These calculated values have been blurred a little, so none is exact

{"compound": "theta-Al2O3", "system": "interstitial H beside Hf on the Al site", "method": "approximate HSE06", "defect-pair binding energy for Hf_Al(0) + H_i(-1) → Hf_Al–H_i(-1) [eV]": 0.63}
{"compound": "monoclinic HfO2", "space_group": "P21/c", "system": "complex of barium replacing a hafnium atom and strontium on the hafnium site", "method": "approximate HSE06", "ε(-2/-4) above the valence band maximum [eV]": 2.48}
{"compound": "2H-AlN", "system": "substitutional Li on the Al sublattice beside a Hf atom occupying an Al site", "method": "approximate HSE06", "binding energy associated with Hf_Al(+1) + Li_Al(0) → Hf_Al–Li_Al(+1) [eV]": 0.43}
{"compound": "3C-SiC", "system": "1NN complex of one B atom in place of a host C atom with the H interstitial", "method": "approximate HSE06", "binding energy of the +1 complex [eV]": 1.49}
{"compound": "SiGe, ordered as zinc blende (the real alloy is random)", "system": "nearest-neighbor pair of a Sn_Ge substitution and Sb replacing a Si atom", "method": "approximate HSE06", "remark": "Sn_Ge(0) can rearrange into a lower defect", "complex binding energy for total charge +1 [eV]": 0.07}
{"compound": "wurtzite GaN", "system": "complex of zinc substituting for gallium and a missing gallium atom", "method": "approximate HSE06", "remark": "Zn_Ga–v_Ga can rearrange into a lower defect", "binding energy (positive if they attract) (Zn_Ga(-1) + v_Ga(0) → Zn_Ga–v_Ga(-1)) [eV]": -0.02}
{"compound": "β-Si3N4", "system": "O on N's site next to a vacancy of N", "method": "approximate HSE06", "remark": "O_N–v_N(-2) has rearranged away from the named sites", "-1/-2 level below the conduction band minimum [eV]": 1.42}
{"compound": "monoclinic Ga2O3", "system": "complex of the Sn-on-Ga substitution and Fe at a site normally held by Ga at nearest-neighbour separation", "method": "approximate HSE06", "binding energy (positive if they attract) (Fe_Ga(-1) + Sn_Ga(+1) → Fe_Ga–Sn_Ga(0)) [eV]": 0.59}
{"compound": "germanium", "system": "nearest-neighbor pair of a Bi atom occupying a Ge site and Bi substituting for Ge", "method": "approximate HSE06", "binding energy with the Fermi level at the valence band's top [eV]": -0.41}
{"compound": "tetragonal SrTiO3", "space_group": "I4/mcm", "system": "nearest-neighbour configuration of Sc at a site normally held by Ti and F on the O sublattice", "method": "approximate HSE06", "remark": "sensitive to the host's soft mode; the perfect host can distort, which the reference lacks", "pair binding energy for a Fermi level at the host's own trapped hole's level [eV]": -0.16}
{"compound": "monoclinic ZrO2", "system": "carbon at an oxygen site next to magnesium in place of one zirconium atom", "method": "approximate HSE06", "binding energy (positive if they attract) (C_O(0) + Mg_Zr(-2) → C_O–Mg_Zr(-2)) [eV]": 0.45}
{"compound": "alpha-quartz GeO2", "space_group": "P3121", "system": "F on O's site next to a vacancy of Ge", "method": "approximate HSE06", "remark": "a lower state of F_O–v_Ge(+2) may be missing; F_O–v_Ge can rearrange into a lower defect; v_Ge can rearrange into a lower defect", "binding energy (positive if they attract) (F_O(+1) + v_Ge(0) + h⁺ → F_O–v_Ge(+2)) [eV]": 4.17}
{"compound": "hafnon, HfSiO4", "system": "one F atom in place of a host O atom next to P on the Si sublattice", "method": "approximate HSE06", "remark": "the host may rearrange around F_O(-1)", "association energy for F_O(-1) + P_Si(+1) → F_O–P_Si(0) [eV]": 2.47}
{"compound": "bixbyite Sc2O3", "system": "interstitial Ga atom, q = +3", "method": "approximate r2SCAN", "activation energy for migration (in all three dimensions) [eV]": 1.73}
{"compound": "cubic Y2O3", "system": "missing O atom beside Zr in place of one Y atom", "method": "approximate HSE06", "ε(0/-1) above the valence band maximum [eV]": 4.79}
{"compound": "MgO", "space_group": "Fm-3m", "system": "nearest-neighbor pair of Li in place of one Mg atom and Ga in place of one Mg atom", "method": "approximate HSE06", "(+1/0) level measured from the valence band maximum [eV]": -0.33}
{"compound": "In0.5Ga0.5As, with In and Ga in alternate (001) planes (the real alloy is mostly random)", "system": "substitutional sulfur on the arsenic sublattice next to substitutional tellurium on the arsenic sublattice", "method": "approximate HSE06", "binding energy of the neutral pair [eV]": 0.02}
{"compound": "c-Si", "system": "Se at a Si site beside substitutional Au on the Si sublattice", "method": "approximate HSE06", "equilibrium binding energy at mid-gap [eV]": 1.71}
{"compound": "orthorhombic Si2N2O", "system": "C-on-N substitution paired with B on the Si sublattice at nearest-neighbour distance", "method": "approximate HSE06", "remark": "B_Si–C_N can rearrange into a lower defect", "binding energy for B_Si(0) + C_N(0) → B_Si–C_N(0) [eV]": 0.24}
{"compound": "bulk 2H-WS2", "space_group": "P63/mmc", "system": "diffusion of interstitial vanadium, q = +2, unpaired electrons: 3", "method": "approximate r2SCAN", "remark": "r2SCAN's barrier changed by -0.15 eV from the smaller supercell to the larger, so it may not be converged in the cell's size", "migration barrier within the (0 0 1) plane [eV]": 1.51}
{"compound": "HfZrO4", "space_group": "Pc", "system": "Si at a Hf site next to a Ta atom occupying a Hf site, an ordered alloy", "method": "approximate HSE06", "binding energy (positive if they attract) (Si_Hf(-1) + Ta_Hf(0) → Si_Hf–Ta_Hf(-1)) [eV]": 0.56}
{"compound": "Cu2O", "system": "diffusing Ag interstitials in the +1 charge state, cuprite", "method": "approximate r2SCAN", "remark": "The lowest form's or the saddle's largest moves, in the smaller cell and then in HSE06, add up to over 0.8 Å, so HSE06's value is less sure", "migration barrier (in all three dimensions) [eV]": 0.41}
{"compound": "cubic In2O3", "system": "N atom occupying an O site next to Sn on the In site", "method": "approximate HSE06", "remark": "N_O–Sn_In(+5) has rearranged away from the named sites; the host may rearrange around N_O–Sn_In(+5); N_O–Sn_In(+5) may not be converged", "binding energy for N_O(+4) + Sn_In(+1) → N_O–Sn_In(+5) [eV]": -1.92}
{"compound": "2H-MoS2", "space_group": "P63/mmc", "system": "nearest-neighbor pair of F at a S site and substitutional C on the S sublattice", "method": "approximate HSE06", "remark": "at or just beyond a band edge in HSE06", "transition level above valence band (-2/-3) [eV]": 1.41}
{"compound": "cubic InP", "space_group": "F-43m", "system": "Be on In's site next to Si on In's site", "method": "approximate HSE06", "Fermi-level-dependent binding energy at mid-gap [eV]": -0.2}
{"compound": "wurtzite ZnO", "system": "Na at a Zn site beside Cl in place of one O atom", "method": "approximate HSE06", "remark": "a level of Na_Zn may be missing", "binding energy of the complex formed via Cl_O(+1) + Na_Zn(-1) → Cl_O–Na_Zn(0) [eV]": 0.67}
{"compound": "zinc-blende GaP", "system": "In in interstitial configuration in charge state +1", "method": "approximate HSE06", "rate-limiting migration barrier (in all three dimensions) [eV]": 1.08}